Estimates for ideal, clean interfaces

{"compound": "Ni3Si (100) on a Ti (0001) substrate", "method": "ML-r²SCAN+rVV10", "work of separation (WoS) [J/m^2]": 5.77}